At the ML-r2SCAN+U and HSE06 level, monoclinic CoLa2SbO6 [C2, No. 5] shows a high-frequency relative permittivity of 4.52.
At the ML-r2SCAN meta-GGA level, CsRbBeF4 [P21/m] shows an electronic part of the relative permittivity at the r²SCAN level of 2.06.
According to ML-r2SCAN meta-GGA, monoclinic Mg2NbO8Se2Cl [P2_1, No. 4] has a high-frequency relative permittivity of 3.31.
At the ML-HSE06 hybrid DFT level, tetragonal AgRbO [I4/mmm, No. 139] shows a high-frequency relative permittivity of 3.28.
According to ML-HSE06 hybrid DFT, triclinic CdGa2As4O14 [P-1, No. 2] has a high-frequency relative permittivity of 3.14.
At the ML-HSE06, on the structure from r2SCAN level, Ga3Ag15Bi2As10O40 [C2/m] shows an optical dielectric constant ε∞ calculated with HSE06 of 3.99.
According to ML-r2SCAN and r2SCAN+rVV10, RbBrCl2 [R-3m] has a high-frequency relative permittivity of 3.19.
At the ML-r2SCAN meta-GGA level, Ba3ZrSnO6 [P63mc] shows a high-frequency relative permittivity of 4.57.
At the ML-HSE06 hybrid DFT level, monoclinic Au2S4O11 [C2/c, No. 15] shows a high-frequency relative permittivity of 3.19.
According to ML-r2SCANh, monoclinic AlGaBeSiN4 [Pc, No. 7] has a high-frequency relative permittivity of 4.40.
At the ML-r2SCAN+U and HSE06 level, monoclinic CuFe2Cl4F2 [C2/m, No. 12] shows a high-frequency relative permittivity of 3.30.
According to ML-HSE06 hybrid DFT, monoclinic Ti2BaO4 [C2, No. 5] has a high-frequency relative permittivity of 4.98.
At the ML-HSE06 hybrid DFT level, triclinic Ga3In8Sc3N14 [P-1, No. 2] shows a high-frequency relative permittivity of 6.20.
According to ML-r2SCAN meta-GGA, rhombohedral RhBiBa3O6 [R-3c, No. 167] has a high-frequency relative permittivity of 5.43.
According to ML-HSE06 hybrid DFT, monoclinic Ta2La2Ge4S5O22 [P2_1, No. 4] has a high-frequency relative permittivity of 3.38.
According to ML-HSE06 hybrid DFT, cubic SnPo3O8 [Ia-3, No. 206] has a high-frequency relative permittivity of 5.06.
According to ML-HSE06 hybrid DFT, monoclinic Cd2Be3S5 [C2/c, No. 15] has a high-frequency relative permittivity of 5.10.
According to ML-r2SCAN meta-GGA, KGeON [Pca21] has an electronic part of the relative permittivity at the r²SCAN level of 3.34.
At the ML-r2SCAN meta-GGA level, tetragonal ZnNd2BaO5 [I4/mcm, No. 140] shows an electronic part of the relative permittivity at the r²SCAN level of 4.42.
According to ML-HSE06 hybrid DFT, BaTeO3 [P21/c] has a high-frequency relative permittivity of 3.37.
At the ML-r2SCAN meta-GGA level, orthorhombic LaAl3B4O12 [Imm2, No. 44] shows a high-frequency relative permittivity of 3.16.
According to ML-r2SCAN meta-GGA, monoclinic Ga2MgS4 [C2/c, No. 15] has a high-frequency relative permittivity of 5.15.
According to ML-HSE06, on the structure from r2SCAN, tetragonal MnBe3S4 [I-42m, No. 121] has a high-frequency relative permittivity of 4.98.
At the ML-HSE06 hybrid DFT level, orthorhombic Ni2Li4Sb2O9 [Immm, No. 71] shows a high-frequency relative permittivity of 3.51.